* C12H11N3O7 in P-1: ML-HSE06 hybrid DFT predicted E_g^SOC 3.38 eV
* AlOF in Pmmn: ML-r2SCAN+rVV10 average phonon frequency 451 cm-1
* Ga2AlSn in R-3m: ML-r2SCAN meta-GGA interband ε_2 averaged over 800–2500 nm 74.1
* HoAgCu6 in Cmmm: ML-r2SCAN meta-GGA max. plasma freq. 6.07 eV
* Y2NiP in Cmcm: ML-r2SCAN+rVV10 electrical resistivity times electron MFP 23.8 ×10⁻¹⁶ Ω m²
* MoPd16Ge15 in Cm: ML-r2SCAN meta-GGA largest site-resolved magnetic moment 1.42 μ_B
* Mg3In2Sn4 in C2/m: ML-r2SCAN meta-GGA reflectance at 550 nm 81.7 %
* La2RhSn4 in Amm2: ML-r2SCAN meta-GGA unscreened Drude plasma energy 3.45 eV
* SrPt2Mg in R-3m: ML-r2SCAN meta-GGA lowest free-carrier plasma energy 3.45 eV
* V6TiGa in I41/amd: ML-r2SCAN meta-GGA bulk resistivity times mean free path along the axis where the product is largest 20.8 ×10⁻¹⁶ Ω m²
* SrCa2Co6O12 in I41md, calculated at 300 K: ML-r2SCAN+U ω at 90% κ_ph accumulation 282 cm-1
* Tl2CuAuBr6 in I4/mmm: ML-r2SCAN+rVV10 phonon cut-off frequency ν_max 257 cm-1
* Rb2RaBr4 in I-42d: ML-r2SCAN+rVV10 shifted to the HSE06 gap direct optical absorption onset E_onset at 1 μm⁻¹ 5.55 eV
* Fe2Pd7Sn6 in P63/mcm: ML-r2SCAN meta-GGA calculated density 9.6 g/cm3
* Mn2OS in P4mm: ML-r2SCAN+rVV10 linear pressure coefficient of E_g -41 meV/GPa
* melt-quenched amorphous Si23Te62Se15 (at.%): ML-r2SCAN+rVV10 (remark: a learned potential made the glass) mean coordination number 2.5
* MgNiZrO4 in Imma: ML-r2SCAN+U glass limit of κ_lat 1.60 W m⁻¹ K⁻¹
* Pr2Mg2Ni in I4/mmm: ML-r2SCAN meta-GGA reflectance at 450 nm 58.2 %
* Hf10Al6B2C3 in Pma2: ML-r2SCAN+rVV10 reflectance at 633 nm 51.1 %
* SrO3 in P-421m: ML-r2SCAN+rVV10 average acoustic velocity 3.07 km/s
* Zn4In2Ga4NiIr4Rh in P2/m: ML-r2SCAN meta-GGA reflectance at 633 nm 54.0 %
* Ca3PdSi3 in Imm2: ML-r2SCAN meta-GGA interband ε_2 at 1.5 eV 11.4
* Ag2SbPS4 in Cm: ML-r2SCAN meta-GGA hydrostatic bulk modulus 30 GPa
* WRhPd in Imm2: ML-r2SCAN meta-GGA electrical resistivity times electron MFP 8.5 ×10⁻¹⁶ Ω m²
* DyBi2O4Br in P4/mmm: ML-r2SCAN meta-GGA in-plane (ab) electron effective mass 0.222 mₑ
* CaZrSi2O7 in C2: ML-r2SCAN shifted to the HSE06 gap direct optical absorption onset E_onset at 1 μm⁻¹ 6.79 eV
* Ca3Ge2Si4 in C2/m: ML-r2SCAN meta-GGA interband ε_2 at 1.5 eV 15.1
* Ca2LaCu2Pt2Ga4 in Immm: ML-r2SCAN meta-GGA elastic constant C11 123 GPa
* MgHg3H8F16 in Fddd, calculated at 300 K: ML-r2SCAN meta-GGA coherences' conductivity κ_C as a percentage of total lattice thermal conductivity 39.2
* Li2Ti(ScO3)2 in R-3m: ML-r2SCAN+SOC k-linear conduction-band spin-splitting coefficient 0.0000 eV Å
* BaZn(SeO3)2 in P21/c: ML-r2SCAN+SOC r2SCAN band gap with spin-orbit coupling 4.57 eV
* Mg9Zn3Bi2WSe12O6 in Cm: ML-r2SCAN shifted to the HSE06 gap ν_d 7.4